Estimated by a model fitted to DFT

Crystal	Space group	System	Method	Result
gallium monoarsenide	-	I dopant on an As site complexed with interstitial K	estimated HSE06	pair binding energy (energy released on pairing) for (I$_{As}$–K$_{i}$)$^{3+}$ from I$_{As}^{2+}$ + K$_{i}^{+}$ -0.59 eV
4H-SiC	P63mc	Au on Si's site next to interstitial Li	surrogate HSE06	pair binding energy (energy released on pairing) for neutral defects 3.55 eV
hafnium zirconate	Pc	Ca dopant on a Zr site complexed with a La dopant on a Zr site, ordered alloy phase	ML-HSE06	pair binding energy (energy released on pairing) for (Ca$_{Zr}$–La$_{Zr}$)$^{3-}$ from Ca$_{Zr}^{2-}$ + La$_{Zr}^{-}$ -0.26 eV
baddeleyite-type hafnium dioxide	-	interstitial H complexed with interstitial K	ML-predicted HSE06	pair binding energy (energy released on pairing) for (H$_{i}$–K$_{i}$)$^{2+}$ from H$_{i}^{+}$ + K$_{i}^{+}$ -0.07 eV
CuAu-type InGaAs$_2$	-	Cu dopant on an In site complexed with interstitial C, ordered alloy phase	estimated HSE06	pair binding energy (energy released on pairing) for (Cu$_{In}$–C$_{i}$)$^{+}$ from Cu$_{In}^{-}$ + C$_{i}^{2+}$ 1.68 eV
alpha-Al2O3	R-3c	F on O's site next to interstitial Cr	surrogate HSE06	pair binding energy (energy released on pairing) for (F$_{O}$–Cr$_{i}$)$^{3+}$ from F$_{O}^{+}$ + Cr$_{i}^{2+}$ -0.7 eV
hexagonal germanium oxide	-	Ta dopant on a Ge site complexed with interstitial H	estimated HSE06	pair binding energy (energy released on pairing) for neutral defects 2.53 eV
hafnon (hafnium(IV) silicate)	-	B dopant on a Si site complexed with a Sr dopant on a Si site	ML-predicted HSE06	pair binding energy (energy released on pairing) for neutral defects 1.76 eV
molybdenite (molybdenum(IV) sulfide)	P6$_3$/mmc	C dopant on a Mo site complexed with interstitial Ni	ML-HSE06	pair binding energy (energy released on pairing) for neutral defects 1.72 eV
boron nitride	F$\bar{4}$3m	Si dopant on a B site complexed with a Zn dopant on a B site	ML-HSE06	pair binding energy (energy released on pairing) for (Si$_{B}$–Zn$_{B}$)$^{0}$ from Si$_{B}^{+}$ + Zn$_{B}^{-}$ 0.71 eV
zinc monoxide	-	Nb dopant on a Zn site complexed with the Zn self-interstitial	ML-predicted HSE06	pair binding energy (energy released on pairing) for (Nb$_{Zn}$–Zn$_{i}$)$^{5+}$ from Nb$_{Zn}^{3+}$ + Zn$_{i}^{2+}$ -2.25 eV
cadmium(II) telluride	-	F dopant on a Te site complexed with a Se dopant on a Te site	ML-predicted HSE06	pair binding energy (energy released on pairing) for (F$_{Te}$–Se$_{Te}$)$^{-}$ from F$_{Te}^{-}$ + Se$_{Te}^{0}$ 0.16 eV
α-quartz silicon(IV) oxide	-	interstitial C complexed with interstitial F	surrogate HSE06	pair binding energy (energy released on pairing) for Fermi level at the valence band maximum 1.01 eV
monoclinic gallia	-	Ga-on-O antisite defect complexed with a missing O atom	ML-HSE06	pair binding energy (energy released on pairing) for (Ga$_{O}$–v$_{O}$)$^{+}$ from Ga$_{O}^{+}$ + v$_{O}^{0}$ 1.14 eV
cubic indium sesquioxide	-	La dopant on an In site complexed with interstitial H	ML-estimated HSE06	pair binding energy (energy released on pairing) for Fermi level at the conduction band minimum 0.18 eV
monoclinic zirconium oxide	-	Si dopant on a Zr site complexed with the Zr self-interstitial	ML-estimated HSE06	pair binding energy (energy released on pairing) for (Si$_{Zr}$–Zr$_{i}$)$^{-}$ from Si$_{Zr}^{-}$ + Zr$_{i}^{0}$ 2.17 eV
gallium(III) antimonide	-	Ga-on-Sb antisite defect complexed with a Ta dopant on a Ga site	surrogate HSE06	pair binding energy (energy released on pairing) for Fermi level in the middle of the gap 0.23 eV
gallium monophosphide	-	Cd dopant on a Ga site complexed with interstitial Fe	estimated HSE06	pair binding energy (energy released on pairing) for neutral defects 1.72 eV
2H-tungsten(IV) selenide	P6$_3$/mmc	Mn dopant on a W site complexed with a Nb dopant on a W site	ML-HSE06	pair binding energy (energy released on pairing) for neutral defects 0.91 eV
aluminium arsenide	-	Be dopant on an Al site complexed with a Mn dopant on an Al site	estimated HSE06	pair binding energy (energy released on pairing) for (Be$_{Al}$–Mn$_{Al}$)$^{2-}$ from Be$_{Al}^{-}$ + Mn$_{Al}^{-}$ -0.32 eV
gallium mononitride	-	N self-interstitial complexed with interstitial Na	estimated HSE06	pair binding energy (energy released on pairing) for (N$_{i}$–Na$_{i}$)$^{+}$ from N$_{i}^{0}$ + Na$_{i}^{+}$ 0.44 eV
rhombohedral perovskite lanthanum aluminum oxide	-	Al-on-O antisite defect complexed with a missing La atom	surrogate HSE06	pair binding energy (energy released on pairing) for neutral defects 10.91 eV
aluminium nitride	-	Fe dopant on an Al site complexed with a Ta dopant on an Al site	ML-estimated HSE06	pair binding energy (energy released on pairing) for neutral defects 2.07 eV
diamond-cubic Ge	Fd-3m	In on Ge's site next to Zn on Ge's site	estimated HSE06	pair binding energy (energy released on pairing) for (In$_{Ge}$–Zn$_{Ge}$)$^{2-}$ from In$_{Ge}^{-}$ + Zn$_{Ge}^{2-}$ + h⁺ -0.27 eV
diamond cubic Si	Fd-3m	Bi on Si's site next to interstitial Na	surrogate HSE06	pair binding energy (energy released on pairing) for (Bi$_{Si}$–Na$_{i}$)$^{0}$ from Bi$_{Si}^{0}$ + Na$_{i}^{+}$ + e⁻ 0.18 eV
indium gallium zinc oxide	P2/m	B dopant on a Zn site complexed with a Ca dopant on an In site, ordered alloy phase	surrogate HSE06	pair binding energy (energy released on pairing) for (B$_{Zn}$–Ca$_{In}$)$^{+}$ from B$_{Zn}^{+}$ + Ca$_{In}^{0}$ 0.42 eV
cubic diamond (carbon)	-	As substitutional complexed with a Ga substitutional	ML-HSE06	pair binding energy (energy released on pairing) for (As$_{C}$–Ga$_{C}$)$^{2+}$ from As$_{C}^{+}$ + Ga$_{C}^{+}$ 0.09 eV
zinc-blende ZnS	F$\bar{4}$3m	C dopant on a Zn site complexed with a La dopant on a Zn site	ML-estimated HSE06	pair binding energy (energy released on pairing) for neutral defects 1.56 eV
Cu2O	Pn-3m	Cl on O's site next to Ti on Cu's site	estimated HSE06	pair binding energy (energy released on pairing) for (Cl$_{O}$–Ti$_{Cu}$)$^{2+}$ from Cl$_{O}^{+}$ + Ti$_{Cu}^{+}$ -0.5 eV
beta-trisilicon tetranitride	-	Ag dopant on a Si site complexed with an As dopant on a N site	ML-HSE06	pair binding energy (energy released on pairing) for (Ag$_{Si}$–As$_{N}$)$^{-}$ from Ag$_{Si}^{-}$ + As$_{N}^{0}$ 2.51 eV
anatase (titanium(IV) oxide)	-	Be dopant on a Ti site complexed with a Mn dopant on a Ti site	ML-estimated HSE06	pair binding energy (energy released on pairing) for Fermi level at the conduction band minimum -0.1 eV
tungstenite (tungsten(IV) sulfide)	P6$_3$/mmc	C dopant on a W site complexed with an In dopant on a W site	ML-HSE06	pair binding energy (energy released on pairing) for Fermi level at the conduction band minimum -0.66 eV